A fitted model's guesses.

Task: estimate the ML-r2SCAN result for a (100)-oriented SnSr₃ surface (space group I4/mmm).
Answer: work function Φ 2.51 eV

Task: estimate the ML-r2SCAN result for LaTe on BeTe(110).
Answer: areal energy density of the interface -0.21 J m-2

Q: What does ML-r²SCAN+rVV10 give for Sr3GeO (space group Pm-3m)?
A: The predicted Eg is 0.00 eV.

Task: estimate the ML-r²SCAN+rVV10 result for trigonal Co₂AlSi₂ (0001) covered by cubic TiIr₃ (110) (remark: this method failed a lab check).
Answer: work of separation 4.70 J m-2

Task: estimate the ML-r2SCAN result for LiMgFeCr2NbO8 (space group C2/m) (at 300 K).
Answer: κL (isotopically pure) 9.8 W/(m·K)

Task: estimate the ML-r²SCAN, quasi-harmonic to first order result for CdB2S4 (space group Cmcm).
Answer: r²SCAN orientation-averaged coefficient of linear thermal expansion at 300 K 9.3 ppm/°C

Q: What does ML-r2SCAN give for the (130) surface of Sm3AlO6 (space group Cmc21) (remark: 4f levels left out)?
A: The ionization potential (IP) is 5.03 eV.

Q: What does ML-r2SCAN give for La₃NbO₁₅Th₄ (space group R3)?
A: The electronic contribution to the dielectric constant from r2SCAN is 4.57.

Q: What does ML-HSE06 give for Ge vacancy in CdGe2O5 (space group P-1) (remark: further charges may be stable)?
A: The (0/−1) charge transition level above the VBM is 2.07 eV.

Task: estimate the ML-r2SCAN result for Cs₈F₂₄TeW₃ (space group I4̄m2).
Answer: elastic shear modulus 6.0 GPa

Q: What does ML-r²SCAN+rVV10 with HSE06 band edges give for a fcc platinum (100)/orthorhombic Si₂CN₄ (100) stack (remark: this method failed a lab check)?
A: The n-type Schottky barrier height is 3.73 eV.

Task: estimate the ML-r2SCAN result for CoIrPt (space group Pbcm).
Answer: bulk modulus 268 GPa

Q: What does ML-r²SCAN with hybrid band edges give for amorphous Y0.7Si0.3O1.41N0.16 on GaSb (remark: a learned potential made the glass; this method failed a lab check)?
A: The conduction-band offset ΔEc (barrier for electrons) is 2.44 eV.

Q: What does ML-HSE06 give for CrHO₈Se₂ (space group P3̄m1)?
A: The predicted Eg is 4.69 eV.

Q: What does ML-r²SCAN+rVV10 give for 1L platinum disulfide in contact with gold (110)?
A: The unrelaxed separation energy per unit area is 0.92 J m-2.

Q: What does ML-r²SCAN+rVV10 give for BaAg2SiS4 (space group I222)?
A: The average lattice thermal conductivity κL at 300 K without isotope scattering (Boltzmann transport equation, r2SCAN) is 1.07 W/(m·K).